melt-quenched amorphous barium aluminum oxynitride (Al/(Ba+Al) = 0.46, N/(N+O) = 0.41); ML-r2SCAN+rVV10 (remark: a learned potential made the glass); formation energy: -2.2 eV/atom
orthorhombic Cu₃Al (001) [Pmmn]; ML-r2SCAN meta-GGA; adsorption energy of CO by r2SCAN: -0.7 eV
monoclinic NiPtO₃ [C2/m]; ML-HSE06 hybrid DFT; electronic permittivity: 5.9
monoclinic MnCl₂·2H₂O [C2/m]; ML-r2SCAN+U+rVV10; mean electron effective mass: 0.5 electron masses
orthorhombic Ta₂WO₈ [Pmmn]; ML-r2SCAN meta-GGA; electronic permittivity: 4.8
monoclinic Fr₄NaYb₂AgF₁₂ [Pc]; ML-r2SCAN+U; formation energy: -3.3 eV per atom
IrTe₂ contact to single-layer WSe₂; ML-r2SCAN+rVV10; unrelaxed work of separation: 0.3 J/m²
triclinic Li₂W₂O₇ (lithium ditungstate) [P-1], substitutional N on the O site, in the growth that favours it most; ML-r2SCAN with HSE06 band edges (remark: further charges may be stable); formation energy with Fermi level in mid gap: 3.1 eV
tetragonal SrGaAlS₄ [P4/nbm]; ML-r2SCAN meta-GGA; bulk modulus: 39 GPa
AlAs₀.₁₈₇₅P₀.₈₁₂₅/Si₀.₆₅₆₂₅Ge₀.₃₄₃₇₅ heterojunction, strained to AlAs (110); ML-HSE06 + SOC (remark: this method failed a lab check); hole barrier from the first layer into the second: -1.0 eV
NiAl(110)/BeAl₂O₄(101); ML-r2SCAN+rVV10 (remark: this method failed a lab check); work of separation: 1.3 J/m²
melt-quenched amorphous boron yttrium lanthanum oxynitride (Y/(B+Y+La) = 0.28, La/(B+Y+La) = 0.08, N/(N+O) = 0.2); ML-r2SCAN with HSE06's shift (remark: a learned potential made the glass; this method failed a lab check); estimated Tauc gap: 5.0 eV
amorphous Sr55Ga31Ge14 oxide; ML-r2SCAN meta-GGA (remark: a learned potential made the glass); formation energy: -2.7 eV/atom
Ca2La2O5 [P4/mmm]; ML-r2SCAN meta-GGA; bulk modulus: 109 GPa
Au(001)/MgTiO₃(0001); ML-r2SCAN+rVV10 with HSE06 band edges; electron barrier: 3.1 eV
lithium formate monohydrate (CH₃LiO₃); ML-r2SCAN and r2SCAN+rVV10; static dielectric constant: 3.9